Approximate values: calculated results with some random noise added.

If you need the transition level ε(0/-1) measured from the VBM for C on O's site next to Ga on Si's site in α-quartz SiO2 (P3221) (remark: C_O–Ga_Si can rearrange into a lower defect), approximate DFT-HSE06 gives 4.30 eV.
For Ca on La's site next to N on O's site in rhombohedral LaAlO3 (R-3c), the transition level ε(-1/-2) measured down from the CBM expected from approximate DFT-HSE06 is 3.08 eV.
Next is the P-Ti pair (P<sub>Si</sub>–Ti<sub>Hf</sub>) in zircon-type hafnium orthosilicate, where approximate DFT-HSE06 puts the pairing energy (energy cost of separating the pair) for neutral defects at 3.94 eV.
The approximate HSE06 + SOC result for the change in electron Schottky barrier height of In_Si in the film at the a-Co<sub>0.50</sub>Si<sub>0.50</sub>/Si interface (sample 1, site 1, neighbors: 4 Co, 2 Si) is 0.1 eV.
Here the barrier height for holes going from the bottom layer to the top layer for a bilayer with GeH on top of MoTeS (remark: unreliable, as it has next to no gap; this method failed a lab check: barrier for holes) is given by approximate r2SCAN+rVV10 with HSE06 band edges as -1.49 eV.
We report the approximate DFT-r2SCAN E<sub>m</sub> (3D, upper bound) for Cr migration by the interstitial mechanism in InGaAs2 (P-4m2, ordered zinc-blende, charge +1, unpaired electrons: 5) as 0.47 eV.
At the approximate DFT-r2SCAN level, the transition level ε(+3/+2) measured from the VBM for B on Al's site next to C on N's site in wurtzite AlN (P63mc) (remark: B_Al–C_N(+3) has rearranged away from the named sites) is 0.37 eV.
Applied to the Ge-O pair (Ge<sub>Al</sub>–O<sub>N</sub>) in wurtzite aluminum nitride, approximate DFT-r2SCAN gives the metastable transition level ε(-1/-2) measured from the VBM as 4.53 eV.
With approximate PBE0, the pairing energy (energy cost of separating the pair) for (B<sub>Al</sub>–H<sub>i</sub>)<sup>-1</sup> from B<sub>Al</sub><sup>0</sup> + H<sub>i</sub><sup>-1</sup> for the B-H pair (B<sub>Al</sub>–H<sub>i</sub>) in 2H-aluminum nitride is -0.07 eV.
The change in electron Schottky barrier height for the In_Si point defect in layer 1 of Si<sub>0.5</sub>Ge<sub>0.5</sub>/a-Ti<sub>0.62</sub>(Si,Ge)0.38 interface sample 3 (site 1, coordination environment: 3 Ti, 2 Ge, 1 Si), according to approximate r2SCAN (Ansatz, unrelaxed, k points: 2, spin orbit: False), is about 0.1 eV.
Note on S migration by the interstitial mechanism in Cu2O (Pn-3m, cuprite, charge 0, unpaired electrons: 2): migration energy (E<sub>m</sub>) for three-dimensional transport with approximate DFT-r2SCAN is about 0.94 eV.
